These notes report only estimates from a machine-learned model of what the named methods would give, not calculations or measurements. Some random noise has been added.

For a system consisting of the Pb(111)/rock salt-type NaCl(110) stack with 10.0 S atoms per square nanometre between the layers (remark: this method failed a lab check: a work of adhesion's change between two substrates), the ML-r2SCAN+rVV10 relaxed separation energy per unit area is 0.27 J/m².
For Pd(111) on anti-CdI2-type Ta2C(01-12) with C at 0.86 monolayer coverage between them (remark: not checked against measurements), ML-r2SCAN gives the relaxed work of separation (impurity left on the energetically preferred surface) as 2.3 J/m².
What does ML-r2SCAN give for the relaxed work of separation of Co(0001) bonded to Ta3N5(011) (pseudobrookite structure) with 1/4 ML of C in between (remark: not checked against measurements)? 2.0 J/m².
If you need the work of separation for rock salt-type LiF(110) coated with Cu(111), with F at a coverage of 0.40 ML at the boundary (remark: this method failed a lab check: a work of adhesion's change between two substrates), ML-r2SCAN+rVV10 gives 0.7 J/m².
Evaluating the relaxed work of separation for an overlayer of Au(001) on scheelite-type CaMoO4(001) with H impurities at 2.8e14 cm⁻² at the buried interface (remark: this method failed a lab check: a work of adhesion's change between two substrates) with ML-r2SCAN+rVV10 gives about 0.5 J/m2.
For the relaxed separation energy per unit area of Ti(0001) deposited over 0.38 ML of F on AlF3(10-10) (rhombohedral trifluoride structure) (remark: not checked against measurements), ML-r2SCAN yields 1.0 J/m2.
For a system consisting of YAlO3(001) (orthorhombic perovskite structure) coated with Cr(110), with F at a coverage of 1/2 ML at the boundary (remark: not checked against measurements), the ML-r2SCAN film-substrate work of separation (including relaxation, with the impurity remaining on the surface where it is more stable) is 1.5 J/m2.
For the interfacial work of separation for CaF2(111) (fluorite structure) covered first with 7.9 atoms of B per square nanometre and then with Ru(0001) (remark: not checked against measurements), the ML-r2SCAN value is about 0.4 J/m².
Based on ML-r2SCAN+rVV10, the film-substrate work of separation (including relaxation, with the impurity remaining on the surface where it is more stable) for the Rh(111)/calcite-type CaCO3(10-14) interface with 0.15 ML of Cl (remark: this method failed a lab check: a work of adhesion's change between two substrates) is estimated at 0.5 J/m².
For the Cu(001)/HfO2(-111) (baddeleyite structure) boundary decorated with an amount of S equivalent to 1/3 ML (remark: not checked against measurements), ML-r2SCAN gives the relaxed work of separation (impurity left on the energetically preferred surface) as 0.07 J/m2.
The work of separation after relaxation for V(110) deposited over 12.2 F atoms per square nanometre on fluorite-type NiSi2(110) (remark: this method has passed no lab check, and failed one on pairs that react), according to ML-r2SCAN+rVV10, is about 0.4 J/m2.
With the ML-r2SCAN functional, the relaxed interfacial work of separation for the Rh(001)/spinel-type MgGa2O4(001) stack with 13.0 S atoms per square nanometre between the layers (remark: not checked against measurements) works out to 0.11 J/m².
For Ni(001) deposited over 5.8e14 Zr atoms per square centimetre on delafossite-type PtCoO2(01-12) (remark: not checked against measurements), the ML-r2SCAN work of separation after relaxation is 3.0 J/m².
